Values estimated by a neural network for materials that may not exist:

Compound & Symmetry & System & Theory & Remark & Result \\
\hline
rhombohedral AlGaO$_3$ & R32 & chlorine on the oxygen site (Cl$_\text{O}$), in the growth regime where the defect forms most readily & ML-r2SCAN with HSE06 band edges & further charges may be stable & midgap formation energy 2.90 eV \\
orthorhombic ZnPt$_4$Pd$_5$ & Pmmm & - & ML-DFT (r2SCAN) & - & modulus of rigidity (G) 60 GPa \\